Calculated results with some random noise added

{"compound": "diamond (carbon)", "system": "C interstitial next to a substitutional B impurity", "method": "approximate HSE06 hybrid DFT", "transition level above valence band (0/-1) [eV]": 2.54}
{"compound": "hexagonal lanthanum sesquioxide", "space_group": "P-3m1, trigonal", "system": "Y substituting for La next to N substituting for O", "method": "approximate HSE06 hybrid DFT", "remark": "the host may rearrange around N_O–Y_La(+3); the host may rearrange around N_O–Y_La(+2)", "transition level above valence band (+3/+2) [eV]": 2.26}
{"compound": "monoclinic gallium sesquioxide", "system": "Ti substituting for Ga next to N substituting for O", "method": "approximate HSE06 hybrid DFT", "remark": "at or just beyond a band edge in HSE06", "transition level above valence band (0/-1) [eV]": 4.09}
{"compound": "rhombohedral LaAlO3", "space_group": "R-3c", "system": "Hf on Al's site next to Hf on Al's site", "method": "approximate HSE06 hybrid DFT", "remark": "the host may rearrange around Hf_Al–Hf_Al(0); the host may rearrange around Hf_Al–Hf_Al(-1); at or just beyond a band edge in HSE06", "transition level above valence band (0/-1) [eV]": 5.41}
{"compound": "BN", "space_group": "F-43m", "system": "C on B's site next to interstitial H", "method": "approximate HSE06 hybrid DFT", "transition level above valence band (+2/+1) [eV]": 1.93}
{"compound": "hafnium zirconate", "space_group": "Pc, monoclinic", "system": "W substituting for Hf next to Sc substituting for Hf, an ordered alloy", "method": "approximate HSE06 hybrid DFT", "remark": "some electrons of Sc_Hf–W_Hf(-4) may be the host's own; some electrons of Sc_Hf–W_Hf(-5) may be the host's own", "transition level above valence band (-4/-5) [eV]": 5.54}
{"compound": "alpha-quartz SiO2", "space_group": "P3221", "system": "N on O's site next to S on O's site", "method": "approximate HSE06 hybrid DFT", "remark": "the host may rearrange around N_O–S_O(+3); N_O–S_O(+3) may not be converged; the host may rearrange around N_O–S_O(+2)", "transition level above valence band (+3/+2) [eV]": -0.3}
{"compound": "monoclinic HfO2", "space_group": "P21/c", "system": "Mg on Hf's site next to S on O's site", "method": "approximate HSE06 hybrid DFT", "remark": "Mg_Hf–S_O(+6) may not be converged; Mg_Hf–S_O(+4) may not be converged", "transition level above valence band (+6/+4) [eV]": 0.33}
{"compound": "monoclinic ZrO2", "space_group": "P21/c", "system": "Nb on Zr's site next to Sr on Zr's site", "method": "approximate HSE06 hybrid DFT", "transition level above valence band (-2/-3) [eV]": 4.49}
{"compound": "cubic aluminium arsenide", "system": "H at an interstitial site next to H at an interstitial site", "method": "approximate HSE06 hybrid DFT", "remark": "at or just beyond a band edge in HSE06", "transition level above valence band (0/-2) [eV]": 2.43}
{"compound": "cubic Y2O3", "space_group": "Ia-3", "system": "vacancy of O next to a vacancy of O", "method": "approximate HSE06 hybrid DFT", "transition level above valence band (+4/+3) [eV]": 2.08}
{"compound": "zircon (ZrSiO4)", "system": "N substituting for O next to F substituting for O", "method": "approximate HSE06 hybrid DFT", "remark": "F_O–N_O(+5) may not be converged; the host may rearrange around F_O–N_O(+5)", "transition level above valence band (+5/+2) [eV]": 0.6}